film of a-Hf0.6Si0.4O2 on gallium antimonide
functional: ML-r2SCAN with hybrid band edges
remark: a learned potential made the glass; this method failed a lab check
ΔEc (Hf0.6Si0.4O2 relative to GaSb): 2.86 eV

rhombohedral Rb2AgRh3S6 (R-3m)
functional: ML-r2SCAN
modulus of rigidity (G): 30.2 GPa

BeCu on β-Ga2O3(100)
functional: ML-r2SCAN
interface energy: -2.31 J m-2

chalcopyrite AgAlTe2
functional: ML-G0W0 with spin-orbit coupling
predicted electronic band gap: 2.18 eV

rhodium(111)/tellurium dioxide (100) (paratellurite structure)
functional: ML-r2SCAN+rVV10 with HSE06 band edges
Schottky barrier height for electrons: 2.10 eV

BiB2S4 (P4/nnc), (100) surface
functional: ML-r2SCAN+rVV10
surface energy σ: 0.33 J m-2

Co3V on amorphous ZrO2 with 2 O/nm² between them
functional: ML-r2SCAN
remark: a learned potential made the glass
work of separation W_sep without relaxation: 3.04 J m-2

triclinic ZrSi3O8 (P-1), paired Zr-on-Si and Si-on-Zr antisites, charge: 0
functional: ML-r2SCAN
swap energy ΔE_swap for two nearby atoms: 2.61 eV

(001) monoclinic CsAgCdCl4 surface (P21/m)
functional: ML-r2SCAN+rVV10
surface energy σ: 0.21 J m-2

orthorhombic Cu3Al(001) deposited on tetragonal copper aluminum disulfide (110)
functional: ML-r2SCAN+rVV10
remark: this method failed a lab check
work of separation W_sep: 1.09 J m-2

amorphous Si60Ti22Y18 oxide
functional: ML-r2SCAN with HSE06's shift
remark: a learned potential made the glass; this method failed a lab check
predicted optical gap E_opt from Tauc extrapolation: 4.62 eV

C8H8P4O (P-1)
functional: ML-HSE06
predicted electronic band gap: 4.01 eV

gallium-arsenic-sulfur glass (12 at.% Ga, 16 at.% As and 72 at.% S)
functional: ML-r2SCAN+D3
remark: a learned potential made the glass
predicted band gap Eg excluding band-tail states: 1.75 eV

(103) tetragonal MgPd5In2 surface (I4/mmm)
functional: ML-r2SCAN
electron work function: 4.34 eV

vanadium(110)/niobium monoxide (110) (niobium monoxide structure)
functional: ML-r2SCAN+rVV10
remark: this method failed a lab check
work of separation W_sep: 4.17 J m-2

LaTa3W3CrS14 (P63/m)
functional: ML-HSE06
predicted electronic band gap: 1.13 eV

interface of Cd0.25Mg0.75S0.5625Te0.4375 with Cd0.5625Mg0.4375S0.5Se0.5 on a (001) ZnTe substrate
functional: ML-HSE06 + SOC
remark: this method failed a lab check
conduction band discontinuity ΔEc (positive if higher in Cd0.5625Mg0.4375S0.5Se0.5): -0.59 eV

Pnma Sb2Se3(101) on P3121 AlAsO4(01-12)
functional: ML-r2SCAN+rVV10 with HSE06 band edges
valence band discontinuity ΔEv (positive if higher in Sb2Se3): 3.43 eV

amorphous Si44Ge9S47
functional: an ML model of a learned potential
density (d): 2.27 g/cm^3

HfGeO4 (I41/amd), (110) surface
functional: ML-r2SCAN
surface energy σ: 1.28 J m-2

Y2Pd5Sb3 (Cmc21), (061) surface
functional: ML-r2SCAN
surface energy σ: 1.02 J m-2

Cs8K4Si3O12 (P-1), at 300 K
functional: ML-r2SCAN
lattice thermal conductivity κl in the absence of isotopic disorder: 0.52 W m-1 K-1

amorphous Ti56Ca32Si12 oxide
functional: ML-r2SCAN+rVV10
remark: a learned potential made the glass
E: 94 GPa

tetragonal Mg4Al7GaGe4P16 (I-4)
functional: ML-r2SCAN
mean linear CTE at 300 K: 4.2 ppm/K